Estimated by a model fitted to DFT

Crystal & Symmetry & System & Method & Migration barrier [eV] \\
\hline
polar orthorhombic hafnium oxide & - & diffusion of O-site N via O vacancies, singly negative & surrogate r2SCAN & 2.83 \\
diamond-cubic carbon & - & diffusion of C-site Bi via C vacancies, singly positive & estimated r2SCAN & 11 \\
zircon-type hafnium silicate & - & Sbᵢ migration, net charge 0 & estimated r2SCAN & 0.44 \\
NiSi & Pnma & Al migration by the vacancy mechanism, orthorhombic, on Si's site, paired with a vacancy of Si & ML-estimated r2SCAN & 1.61 \\
MoS2 & P63/mmc & Ca migration by the interstitial mechanism, bulk 2H, charge +2 & ML-HSE06 & 1.31 \\
wurtzite zinc oxide & - & Feᵢ migration, triply positive & ML-estimated HSE06 & 0.91 \\
zincblende boron arsenide & - & Geᵢ migration, net charge +4 & ML-predicted HSE06 & 2.72 \\
α-quartz silica & - & Fᵢ migration, singly positive & ML-r2SCAN & 1.12 \\
Pt & Fm-3m & F migration by the interstitial mechanism, fcc & ML-r2SCAN & 1.11 \\
tetragonal zirconia & - & diffusion of O-site S via O vacancies, net charge 0 & estimated r2SCAN & 2.58 \\
4H-silicon carbide & - & diffusion of C-site Bi via C vacancies, singly negative & surrogate r2SCAN & 4.77 \\
β-silicon nitride & - & Beᵢ migration, net charge 0 & ML-estimated r2SCAN & 0.63 \\